Estimates for ideal, clean interfaces

{"compound": "orthorhombic AlGaN2(010) [wurtzite (10-10)]/rhombohedral IrF3(10-11) junction", "method": "surrogate r²SCAN+rVV10", "ideal work of separation (W_sep) [J m-2]": 1.81}
{"compound": "CrSi2-type TaGe2(10-10)/cubic GaSb(110) junction", "method": "surrogate r²SCAN+rVV10", "remark": "this method failed a lab check: work of separation", "ideal work of separation (W_sep) [J m-2]": 1.5}